Properties predicted by machine learning (not first-principles results)

FeNiBiO$_{3}$ [P$\bar{1}$, triclinic]
functional: ML-r2SCAN shifted to the HSE06 gap
efficiency of an ideal solar cell 0.5 μm thick by direct absorption: 22.8 %